{"formula": "C14H13NO2", "sg": "P-1", "xc": "ML-r2SCAN", "CBM effective mass [m_0]": 6.5}
{"formula": "La2O2Te(101) (I4/mmm)/Sr2PdO3(001) (Immm) interface", "xc": "ML-r²SCAN+rVV10", "remark": "this method failed a lab check", "work of separation W_sep [J m⁻²]": 0.93}
{"formula": "BeS", "sg": "P63mc", "case": "Li(Be)", "xc": "an ML model of the study of a defect (r²SCAN+rVV10, against HSE06's band edges, with one trapped carrier's self-interaction removed)", "remark": "further charges may be stable", "ΔHf of the defect at EF = E_VBM + Eg/2 in its most favorable growth limit [eV]": -0.06}
{"formula": "Na3TaN4", "sg": "P63mc", "xc": "ML-DD-r²SCANH with spin-orbit coupling", "predicted electronic band gap [eV]": 3.99}